ML-r²SCAN+rVV10 gives amorphous Sn53In27Ge20 oxide (remark: a learned potential made the glass) a per-atom formation energy of -1.75 eV per atom.